## SrAu₂Pt₂ (I4/mmm)
ML-r²SCAN results
wavelength (dip in reflectance): 530 nm

## Er₂Pt₉Ga₃ (I4/mmm)
ML-r²SCAN results
wavelength (dip in reflectance): 653 nm

## Re₆ZnAl₂ (I4/mmm)
ML-r²SCAN results
wavelength (dip in reflectance): 519 nm

## Sr₂Ca₉YAl₂₄ (I4/m)
ML-r²SCAN results
wavelength (dip in reflectance): 618 nm

## Y₂MgAg₃Sn₄ (P4̄m2)
ML-r²SCAN results
wavelength (dip in reflectance): 524 nm

## ScSrZr₂O₈ (I4̄m2)
ML-r²SCAN results
wavelength (dip in reflectance): 610 nm

## Sr₂La₂Nd₂Y₄Zr₃N₇ (I4mm)
ML-r²SCAN results
wavelength (dip in reflectance): 472 nm

## Ba₄SbN (C2/c)
ML-r²SCAN results
wavelength (dip in reflectance): 592 nm